formula & space group & system & theory & remark & result \\
\hline
potassium hydride (100)/hexagonal molybdenum ditelluride (0001) & - & - & ML-r²SCAN+rVV10 with HSE06 band edges & - & ΔE$_v$ (film relative to the substrate) 0.06 eV \\
Ti2Cu6SnF24 & I-4 & - & ML-DFT-r2SCAN & - & E$_f$ -2.48 eV atom⁻¹ \\
(210) ordered Hg$_{0.25}$Cd$_{0.5}$Zn$_{0.25}$Sb surface & P2$_1$, no. 4 & - & ML-r²SCAN+rVV10 & - & surface formation energy 0.48 J m⁻² \\
Sr$_6$GaN$_5$ & P6$_3$/mcm, no. 193 & Li substituting for Sr (Li$_{\mathrm{Sr}}$) & ML-DD-RSH-CAM & further charges may be stable & (0/-1) defect level above the top of the valence band 1.00 eV \\
RhCr$_4$Pt$_4$ & C2/m, no. 12 & - & ML-DFT-r2SCAN & - & E$_f$ -0.32 eV atom⁻¹ \\
(105) Y$_6$Fe$_2$Ga surface & Immm, no. 71 & - & ML-DFT-r2SCAN & - & surface formation energy 1.13 J m⁻² \\
rhombohedral germanium telluride (11-20) covered by strontium sulfide (100) & - & - & ML-r²SCAN+rVV10 & this method failed a lab check & work of separation (WoS) 0.42 J m⁻² \\
alumina–crystalline Ta$_3$HfN$_4$ interface, interfacial oxygen 2 nm⁻² & - & - & ML-DFT-r2SCAN & a learned potential made the glass & W$_{sep}$ (unrelaxed) 1.70 J m⁻² \\
I41/amd TaBO4(110) on C2/c Ba2ZnO3(001), fit 2 & - & - & ML-r²SCAN+rVV10 & this method failed a lab check & work of separation (WoS) 1.35 J m⁻² \\
Ti3Sn7O20 & Cmmm & Cr on Sn's site & ML-DFT-HSE06 & further charges may be stable & (0/-1) defect level above the top of the valence band 1.30 eV \\
Na$_2$HgTe$_2$ & Ibam, no. 72 & at 300 K & ML-r²SCAN+rVV10 & - & lattice contribution to thermal conductivity in the isotopically pure limit 0.48 W/(m·K) \\
Ba$_3$Sc$_2$TiO$_8$ & Ama2, no. 40 & - & ML-r²SCAN+U & - & rigidity modulus 70 GPa \\